Rough figures, taken from calculations and perturbed at random.

For Cr_i diffusion in GeO2 (P42/mnm, rutile, q = +3, unpaired electrons: 3), the approximate r2SCAN meta-GGA migration energy along [1 0 0] is 1.84 eV.
Entry for GaAs on Ge(001) with Se incorporated on Ge sites at the interface (1.55×10¹⁴ per cm²): approximate HSE06 hybrid DFT interface segregation energy E_seg with respect to bulk Ge = about -0.58 eV.
We report the approximate HSE06 hybrid DFT migration energy along [1 0 0] for Cr_i diffusion in HfZrO4 (Pc, ordered ferroelectric, q = +3, unpaired electrons: 3) as 3.45 eV.
The approximate r²SCAN+rVV10 with HSE06 band edges data give the VBO (HfNI − Bi2Te2Se) for a vertical Bi2Te2Se/HfNI heterostructure of monolayers (remark: this method failed a lab check: barrier for holes) as about -0.3 eV.
We report the approximate r2SCAN meta-GGA segregation energy at the most favourable site for Sr solute in Cu at 700 K as about -2.34 eV.
In this work, the impurity segregation energy (interface minus bulk Si0.5Ge0.5) for Se in place of Ge or Si at the interface of Si0.5Ge0.5 on Si(111) (1.95×10¹⁴ per cm²) (remark: the alloy is an ordered stand-in) at the approximate HSE06 hybrid DFT level is about -0.01 eV.
The value we adopt for the approximate HSE06 hybrid DFT metastable (3+/2+) charge transition level below the CBM of the point defect V_N in hexagonal GaN is about 2.60 eV.
Here the (+/0) charge transition level above the VBM for a vacancy of O next to a vacancy of O in ZrSiO4 (I41/amd) is given by approximate PBE0 as 4.41 eV.
Here the pairing energy for Ti_Ga⁺ + V_O⁰ -> (Ti_Ga-V_O)⁺ (positive if bound) for a nearest-neighbor Ti_Ga–V_O pair in β-Ga2O3 is given by approximate HSE06 hybrid DFT as -0.49 eV.
The VBO (AlSb − GaAs0.125Sb0.875) for the AlSb/GaSb0.875As0.125 interface, coherently strained to (001)-oriented InAs, according to approximate HSE06 + SOC, is about -0.4 eV.
The pairing energy for neutral defects (positive if bound) for B on Ga's site next to Sc on Ga's site in wurtzite GaN (P63mc), according to approximate HSE06 hybrid DFT, is about 0.37 eV.
[approximate dielectric-dependent hybrid + SOC] The CBO (β-Al0.25Ga1.75O3 − β-Al1.5Ga0.5O3) for the β-Ga0.5Al1.5O3/β-Ga1.75Al0.25O3 interface, coherently strained to (010)-oriented β-Al1.5Ga0.5O3 is -1.11 eV.
This section concerns a nearest-neighbor Ba_Hf–Lu_Hf pair in baddeleyite-type HfO2, whose pairing energy for n-type limit, EF = Ec (positive if bound) in approximate HSE06 hybrid DFT is -0.55 eV.
The approximate r²SCAN+rVV10 with HSE06 band edges functional places the CBO (Mo0.25W0.75Se2 − MoS2) for a vertical W0.75Mo0.25Se2/MoS2 heterostructure of monolayers at 0.8 eV.
For a nearest-neighbor Zr_La–H_i pair in hexagonal La2O3 (P-3m1), the metastable (-/2-) charge transition level below the CBM expected from approximate HSE06 hybrid DFT is 0.47 eV.
